Read every value below as a machine-learned estimate of what the stated method would give, not as a calculation or measurement. Some random noise has been added.

For an overlayer of Pb(111) on V-terminated V₂AlC(0001) (211 MAX structure) with H at a dose of 1.1e15 cm^-2 at the buried interface (remark: this method has passed no lab check, and failed one on pairs that react), the interfacial work of separation at the surrogate r²SCAN+rVV10 level of theory is 1.04 J m⁻².
Within surrogate r2SCAN, the relaxed work of adhesion for Nb(110)/Zr-terminated CaZrO₃(010) (orthorhombic perovskite structure) with 5.5e14 P atoms per square centimetre between film and substrate (remark: not checked against measurements) comes to about 0.5 J m⁻².
Surrogate r2SCAN | substitutional Te on the Ge site at the junction of GdSi (FeB type) and Ge(100) (remark: an idealized interface) | energy of segregation (dopant at the optimal interface site minus dopant in the semiconductor) | -4.4 eV
Question: For Be substituting for In adjacent to Sb substituting for P (BeIn–SbP) in ZB InP, what is the pairing energy for neutral defects (energy released on pairing) in surrogate HSE06? Answer: 0.45 eV.
For the Pd_i defect held at the vacancy-dopant cluster C4V in diamond cubic Si (No. 227) (remark: all defects neutral), the surrogate HSE06 incremental interstitial binding energy is 2.1 eV.
The value we adopt for the surrogate HSE06 complex binding energy for neutral defects (energy cost of separating the pair) of Ta on the Si site next to the Zr interstitial in zincblende SiGe (an ordered alloy) is 1.70 eV.
Note on Cr(110) in contact with TiB(101) (FeB structure) across an interface containing an amount of S equivalent to 0.17 ML (remark: not checked against measurements): impurity-modified work of separation with surrogate r2SCAN is 1.88 J m⁻².
With surrogate r2SCAN, the interfacial segregation energy for Zn on the Ge sublattice at the junction of LaGe and Ge(100) (remark: an idealized interface) is -1.07 eV.
For a vacant site bordered by one Ge in substitutional positions in diamond cubic Si (Fd-3m) with an interstitial B atom attached, the attachment energy (one extra neutral interstitial joining a neutral cluster, positive if bound) expected from surrogate HSE06 is about 6.91 eV.
